Estimates for ideal, clean interfaces

| crystal | method | remark | result |
|---|---|---|---|
| NiGe (011) on top of AuSn (101̄0) | ML-r2SCAN+rVV10 | - | work of separation per unit area 1.6 J m⁻² |
| Fm-3m ScAs(100) on I-42d ZnSnP2(100) | ML-r2SCAN+rVV10 | this method failed a lab check: work of separation | work of separation per unit area 0.7 J m⁻² |
| hexagonal MoS₂ (0001) on top of KH (110) | ML-r2SCAN+rVV10 | - | work of separation per unit area 0.3 J m⁻² |
| B (112̄0) on top of Pr₂O₂Te (101) | ML-r2SCAN+rVV10 | - | work of separation per unit area 1.4 J m⁻² |
| LaPt₂ (111) on top of LaRu₂ (111) | ML-r2SCAN+rVV10 | - | work of separation per unit area 3.2 J m⁻² |
| Pm-3m TmIn3(110) on Fm-3m LaBi(100) | ML-r2SCAN+rVV10 | - | work of separation per unit area 1.2 J m⁻² |
| film of La (001) on WO₃ (1̄01) | ML-r2SCAN+rVV10 | this method failed a lab check: a work of adhesion's change between two substrates | interface separation energy 2.2 J m⁻² |
| NiS (022̄1) on top of GaP (110) | ML-r2SCAN+rVV10 | this method failed a lab check: work of separation | work of separation per unit area 1 J m⁻² |
| TaNi₃ (001) on top of LaNbO₄ (110) | ML-r2SCAN+rVV10 | this method failed a lab check: work of separation | work of separation per unit area 1.2 J m⁻² |
| Zr₂Si (001) on top of CrSBr (001) | ML-r2SCAN+rVV10 | this method failed a lab check: work of separation | work of separation per unit area 0.8 J m⁻² |
| Fd-3m ZrMo2(110) on Fm-3m HfB12(100) | ML-r2SCAN+rVV10 | - | work of separation per unit area 5.2 J m⁻² |
| Pm-3m TiTc(100) on I4/m Ti5Se4(110) | ML-r2SCAN+rVV10 | - | work of separation per unit area 2.5 J m⁻² |
| R-3m Ca2AsI(10-14) on P-4m2 InGaSb2(100) [zincblende (110)] | ML-r2SCAN+rVV10 | - | work of separation per unit area 0.6 J m⁻² |
| YMg (100) on top of Ru (101̄0) | ML-r2SCAN+rVV10 | - | work of separation per unit area 3.8 J m⁻² |
| ScB₂ (0001) on top of TmMg (100) | ML-r2SCAN+rVV10 | - | work of separation per unit area 4.4 J m⁻² |
| R-3c Al2O3(01-12) on R-3m KPrTe2(10-14) | ML-r2SCAN+rVV10 | - | work of separation per unit area 0.9 J m⁻² |
| HfMo₂ (100) on top of Cu₂SnTe₃ (101) | ML-r2SCAN+rVV10 | - | work of separation per unit area 3 J m⁻² |
| V₃Si (110) on top of WSi₂ (101) | ML-r2SCAN+rVV10 | - | work of separation per unit area 4.8 J m⁻² |
| Ir₂Si (010) on top of Mg (0001) | ML-r2SCAN+rVV10 | - | work of separation per unit area 3.3 J m⁻² |
| fcc Co (110) on top of rhombohedral LaAlO₃ (112̄0) | ML-r2SCAN+rVV10 | this method failed a lab check: work of separation | work of separation per unit area 1.3 J m⁻² |
| Pd (110) on top of In₄Sn₃O₁₂ (001) | ML-r2SCAN+rVV10 | this method failed a lab check: work of separation | work of separation per unit area 1.9 J m⁻² |
| ZrS (001) on top of LuMg (110) | ML-r2SCAN+rVV10 | - | work of separation per unit area 1.6 J m⁻² |
| SrPd₂ (111) on top of PdSb₂ (100) | ML-r2SCAN+rVV10 | - | work of separation per unit area 1.9 J m⁻² |
| NbGa₃ (112) on top of CaZnF₄ (001) | ML-r2SCAN+rVV10 | this method failed a lab check: work of separation | work of separation per unit area 0.9 J m⁻² |
| Pm-3m LuMg(100) on Fd-3m YNi2(100) | ML-r2SCAN+rVV10 | - | work of separation per unit area 3.3 J m⁻² |
| HfN (100) on top of NiSi₃P₄ (100) | ML-r2SCAN+rVV10 | this method failed a lab check: work of separation | work of separation per unit area 1.7 J m⁻² |
| In₂O₃ (100) on top of BaTiF₆ (101̄0) | ML-r2SCAN+rVV10 | - | work of separation per unit area 1 J m⁻² |
| Ca₂GeO₄ (100) on top of MgWO₄ (010) | ML-r2SCAN+rVV10 | - | work of separation per unit area 0.7 J m⁻² |
| RbDyO₂ (101̄4) on top of SnTe (111) | ML-r2SCAN+rVV10 | - | work of separation per unit area 0.5 J m⁻² |
| Cr₃Si (110) on top of Co₂AlSi₂ (011̄1) | ML-r2SCAN+rVV10 | - | work of separation per unit area 4.8 J m⁻² |
| P-3m1 MgBr2(0001) on I41/amd HfSiO4(101) | ML-r2SCAN+rVV10 | - | work of separation per unit area 0.4 J m⁻² |
| Ni₃C (112̄3) on top of Na (110) | ML-r2SCAN+rVV10 | - | work of separation per unit area 1.8 J m⁻² |